Provenance: each value below was estimated by a machine-learned model emulating the named method, and none was calculated or measured. Some random noise has been added.

At the ML-HSE06 level, the pair dissociation energy (energy needed to split the neutral pair into isolated neutral defects) for the nearest-neighbour pair of the Te-on-O substitution and a single Ge atom replacing Y in bixbyite Y2O3 is about 1.5 eV.
Estimated neutral-pair binding energy (positive when the pair is more stable than its separate neutral parts) for one Ag atom in an interstitial position and an interstitial N atom on neighbouring sites in In0.5Ga0.5As, with In and Ga in alternate (001) planes (the real alloy is mostly random) (ML-HSE06): about 1.3 eV.
Applied to anatase TiO2 containing substitutional S on the O site and one Hf atom in an interstitial position as nearest neighbours, ML-HSE06 gives the neutral binding energy (referenced to the two isolated neutral defects, positive if pairing is favoured) as 0.4 eV.
What does ML-HSE06 give for the binding energy (cost of moving the two defects far apart, all species neutral) of Sc on the Ga sublattice and the C_i defect side by side in zinc-blende GaP? 1.01 eV.
According to ML-HSE06, the association energy (energy released on pairing, with all species neutral) for Co substituting for B directly beside the Co interstitial in BAs (F-43m) equals 1.1 eV.
With the ML-HSE06 functional, the defect binding energy (pair and separate parts all uncharged, positive means bound) for one Li atom in an interstitial position as a nearest neighbour of an interstitial Au atom in polar orthorhombic HfO2 works out to 3.2 eV.
The ML-HSE06 result for the neutral-state binding energy of the nearest-neighbour configuration of Zr at an interstitial site and the Ag_i defect in zinc-blende GaP is about 0.44 eV.
ML-HSE06 | a defect pair in α-Al2O3 with the Pd-on-Al substitution next to a vacancy on the O sublattice | neutral-pair binding energy | about 3.3 eV
